Q: What does ML-r²SCAN+rVV10 give for tetragonal Al2WN4 (space group I-42d)?
A: The formation enthalpy is -1.01 eV atom⁻¹.

Task: estimate the ML-r²SCAN+U result for orthorhombic Bi2NiO5 (space group P212121).
Answer: effective mass of holes 5.2 m₀

Task: estimate the ML-HSE06 on a learned potential's paths result for aluminum vacancy (Va_Al) diffusion in rhombohedral Al3O3(PO4) (space group R3m) (ion charge: 3, path: the easiest).
Answer: activation energy for migration 1.36 eV

Q: What does ML-DFT (r2SCAN) give for cubic DyV31C32 (space group Pm-3m)?
A: The K0 is 310 GPa.

Q: What does ML-DFT (r2SCAN) give for monoclinic KLa2TaO6 (space group P21/c)?
A: The optical permittivity ε_opt is 4.00.

Q: What does ML-r²SCAN+rVV10 give for amorphous Zr40Ge35La13Nb12 oxide (remark: a learned potential made the glass)?
A: The formation energy per atom is -2.90 eV atom⁻¹.

Q: What does ML-DFT (r2SCAN) give for the Fe impurity in HCP Co at T = 850 K?
A: The segregation free energy at grain boundaries (ΔF_seg) is -0.13 eV.

Q: What does ML-DFT (r2SCAN) give for the interchange of one Fe atom and one Ge atom in rhombohedral ThFe6Ge4 (space group R-3m) (charge: 0)?
A: The defect formation energy E_form of a closely spaced antisite pair is 1.82 eV.

Task: estimate the ML-hybrid DFT (HSE06) result for Se88Ge12 glass (remark: a learned potential made the glass).
Answer: estimated energy gap excluding band tails 2.31 eV

Task: estimate the ML-DFT (r2SCAN) result for Se60As26Si9Sb5 glass (remark: a learned potential made the glass).
Answer: static dielectric constant 10.2

Q: What does ML-r²SCAN+rVV10 give for 2L-CrAs2Te4 (remark: this method failed a lab check)?
A: The work of adhesion (Wad) is 0.339 J/m2.

Task: estimate the ML-r²SCAN+rVV10 with HSE06 band edges result for a film of CuAl2(110) [I4/mcm] on ZnSe(110) [F-43m] (remark: this method failed a lab check).
Answer: barrier height ΦBn 0.80 eV

Q: What does ML-r²SCAN+rVV10 give for monolayer ZrS2 on ZrSiS?
A: The work per unit area to rigidly separate the interface is 0.27 J/m2.

Q: What does ML-RPBE give for the (02-21) surface of Sc2Ge2S5 (space group P-3m1)?
A: The ΔE_H (RPBE) is 0.59 eV.

Q: What does ML-DFT (r2SCAN) give for monoclinic BaRa2Y6Ti3O18 (space group Cm)?
A: The effective mass of holes is 4.2 m₀.

Task: estimate the ML-r²SCAN+rVV10 result for bilayer SnTe2 (remark: this method failed a lab check).
Answer: work of adhesion (Wad) 0.323 J/m2

Q: What does ML-DFT (r2SCAN) give for rhombohedral Pt15Sc16GeO56 (space group R-3m)?
A: The effective mass of holes is 2.82 m₀.

Q: What does ML-r²SCAN+rVV10 with HSE06 band edges give for a BaMgF4(010) [Cmc21]/In2O3(110) [Ia-3] heterostructure?
A: The VBO (film relative to the substrate) is -3.09 eV.

Task: estimate the ML-DFT (r2SCAN) result for Nb3W in contact with a-ZrO2, with 4.5 O/nm² at the interface (remark: a learned potential made the glass; this method failed a lab check).
Answer: eWF 3.97 eV

Task: estimate the ML-DFT (r2SCAN) result for the monoclinic Ti2VO5 (11-1) surface (space group C2/c) (from the bulk band edges).
Answer: E_vac − E_VBM 4.14 eV

Task: estimate the ML-r²SCAN+rVV10 result for C16H13ClO3 (space group P-1).
Answer: K0 12.5 GPa

Task: estimate the ML-hybrid DFT (HSE06) result for a vacant niobium site in CNGS (Ca3Ga3NbSi2O14) (remark: further charges may be stable).
Answer: transition level ε(-/0) measured from the VBM 2.00 eV

Q: What does ML-r²SCAN with HSE06 band edges give for a nitrogen dopant on a selenium site in rhombohedral Rh2Ge3Se3 (space group R-3) (remark: further charges may be stable)?
A: The transition level ε(0/+) measured from the VBM is 0.01 eV.

Task: estimate the ML-DFT (r2SCAN) result for trigonal La2H2TeS (space group P-3m1).
Answer: formation enthalpy -1.66 eV atom⁻¹